Estimates for ideal, clean interfaces

- orthorhombic Rh₂O₃ (100) with an orthorhombic AlGaN₂ (100) [wurtzite (11-20)] overlayer: ML-r2SCAN+rVV10 ideal work of separation (W_sep) 3.79 J/m²
- Ca(001) on Li-ended LiAlO2(101) (γ-LiAlO2 structure): ML-r2SCAN+rVV10 (remark: this method failed a lab check: a work of adhesion's change between two substrates) separation work 0.71 J/m²
- tetragonal SnO₂ (110) with a hexagonal YSi₂ (101̄0) overlayer: ML-r2SCAN+rVV10 (remark: this method failed a lab check: work of separation) ideal work of separation (W_sep) 1.35 J/m²
- trigonal Er₂O₂Se (0001) with a rhombohedral RbTbSe₂ (101̄1) overlayer: ML-r2SCAN+rVV10 ideal work of separation (W_sep) 0.32 J/m²
- tetragonal Zr₅Te₄ (110) with a monoclinic HfTe₃ (001) overlayer: ML-r2SCAN+rVV10 ideal work of separation (W_sep) 0.83 J/m²
- tetragonal KN₃ (112) with an orthorhombic CrB (021) overlayer: ML-r2SCAN+rVV10 (remark: this method failed a lab check: work of separation) ideal work of separation (W_sep) 0.51 J/m²
- cubic ScAuSn (110) with a cubic NdCd (111) overlayer: ML-r2SCAN+rVV10 (remark: this method failed a lab check: work of separation) ideal work of separation (W_sep) 2.19 J/m²
- rhombohedral Sb₂Te₂Se (0001) with a tetragonal Hf₃Te₂ (001) overlayer: ML-r2SCAN+rVV10 (remark: this method failed a lab check: work of separation) ideal work of separation (W_sep) 0.31 J/m²
- monoclinic ScTaO₄ (110) with a cubic CoSi₂ (110) overlayer: ML-r2SCAN+rVV10 (remark: this method failed a lab check: work of separation) ideal work of separation (W_sep) 1.13 J/m²
- orthorhombic CsPbBr₃ (010) with an orthorhombic TaB (001) overlayer: ML-r2SCAN+rVV10 (remark: this method failed a lab check: work of separation) ideal work of separation (W_sep) 1.52 J/m²
- SiO₂ (110) (rutile structure) covered by Pt (111): ML-r2SCAN+rVV10 (remark: this method failed a lab check: a work of adhesion's change between two substrates) separation work 0.73 J/m²
- trigonal HfS₂ (0001) with an orthorhombic Co₂Si (001) overlayer: ML-r2SCAN+rVV10 (remark: this method failed a lab check: work of separation) ideal work of separation (W_sep) 0.96 J/m²
- trigonal Tm₂O₂S (0001) with a cubic HoRh (111) overlayer: ML-r2SCAN+rVV10 (remark: this method failed a lab check: work of separation) ideal work of separation (W_sep) 1.83 J/m²
- Fm-3m Co(110) on C2/c Cu6Sn5(001): ML-r2SCAN+rVV10 ideal work of separation (W_sep) 3.11 J/m²
- cubic ScAs (100) with an orthorhombic BaPd (111) overlayer: ML-r2SCAN+rVV10 ideal work of separation (W_sep) 1.08 J/m²
- hexagonal AlTi₄N₃ (0001) with a cubic YPt₂ (110) overlayer: ML-r2SCAN+rVV10 ideal work of separation (W_sep) 4.57 J/m²
- P63/mmc Zr(10-11) on Pnma Nb2C(100): ML-r2SCAN+rVV10 ideal work of separation (W_sep) 4.4 J/m²
- hexagonal HfB₂ (112̄0) with an orthorhombic ZrSi₂ (010) overlayer: ML-r2SCAN+rVV10 ideal work of separation (W_sep) 4.28 J/m²
- cubic PdCu₃ (111) with a hexagonal Ti₂AlC (0001) overlayer: ML-r2SCAN+rVV10 ideal work of separation (W_sep) 4.43 J/m²
- GaSe (0001) (P6̄m2) with a hexagonal TiSe (101̄0) overlayer: ML-r2SCAN+rVV10 (remark: this method failed a lab check: work of separation) ideal work of separation (W_sep) 0.24 J/m²
- cubic RbBr (100) with an orthorhombic Hf₃AlN (021) overlayer: ML-r2SCAN+rVV10 (remark: this method failed a lab check: work of separation) ideal work of separation (W_sep) 0.51 J/m²
- rhombohedral NaScO₂ (0001) with a tetragonal NbPd₃ (001) overlayer: ML-r2SCAN+rVV10 (remark: this method failed a lab check: work of separation) ideal work of separation (W_sep) 0.78 J/m²
- orthorhombic IrSi (011) with a cubic GdSb (100) overlayer: ML-r2SCAN+rVV10 ideal work of separation (W_sep) 2.09 J/m²
- I41md NbP(001) on I-43d Cu15Si4(100): ML-r2SCAN+rVV10 ideal work of separation (W_sep) 3.85 J/m²